Cd3Ni5Br16 (space group P-1)
functional: ML-r2SCAN+rVV10
modulus of rigidity (G): 12 GPa

InTa4Te8 (space group F-43m)
functional: ML-r2SCAN+rVV10
modulus of rigidity (G): 29 GPa